Estimates, from a fitted model

# ML-estimated volume per atom [Å³]; ML-estimated incompressibility [GPa]; ML-estimated θ_D [K]; ML-estimated highest phonon frequency [cm⁻¹]; ML-estimated thermal conductivity [W/(m K)]
Ba₃Fe₄LaN₁₂ is 14.57, 88, 350, 1037, 3.27
Na0.99K0.01AlGe2O6 is 10.99, 113, 574, 952, 5.3
LuCdSe2Br is 27.2, 34.7, 169, 217, 1.43
C₂FK₂LuO₆ is 14.11, 55, 360, 1538, 1.41
H₁₀C₉ON₃F is 9.50, 14.2, 308, 3278, 3.03
Eu₂Ni₇P₄ is 14.07, 125, 338, 389, 13.1
NaZn4(BO3)3 is 11.70, 72, 408, 1251, 3.41
Ge₅K₂O₁₆V₃ is 12.93, 86, 436, 956, 3.26
ClCuPrS₆Se₂ is 24.1, 28.2, 219, 486, 1.11
As₂H₂O₇Pd is 12.34, 27.9, 280, 1827, 4.56
La₃S₆Se₆Tm₃Yb₂ is 25.0, 69, 240, 289, 1.12
CeOBiSe2 is 23.7, 71, 196, 369, 0.82
NaH₄C₂I₅O₅ is 21.6, 12.0, 147, 2955, 1.13
GaGeSe (I4/mmm) is 23.6, 37.6, 236, 315, 10.8
CoH₆Na₂O₈P₂ is 10.22, 38.9, 434, 2625, 1.77
Cl₂O₂Se is 21.7, 10.3, 169, 894, 1.43